Output of a DFT surrogate for possibly hypothetical materials (not first-principles results).

With ML-r²SCAN, we obtain for lithium-intercalated graphite (LiC$_{6}$) an ω$_{p}$ of 5.96 eV. With ML-r²SCAN, we obtain for the amorphous SiO$_{2}$/HfO$_{2}$ interface modified by an oxide layer of 75 at.% Yb and 25 at.% Nb on a cation basis (remark: a learned potential made the glass; this method failed a lab check; the HfO2 is largely crystalline) a V$_{th}$ shift of -0.135 V.